Estimates, from a fitted model

# ML-estimated formation energy [eV/atom]; ML-estimated bulk modulus B [gigapascals]; ML-estimated highest phonon frequency ω_max [cm⁻¹]
AlAg3F6: -2.2 67 615
La3GaSe6: -1.9 61 244
CoBO3: -2.0 198 1287
ScI3: -1.4 13.9 248
TmSBr: -2.3 26.6 300
Fe2.22Ti0.78O4: -2.1 150 693
MnO3: -1.0 26.4 964
MgAs2 [Pa-3]: -0.40 43.0 307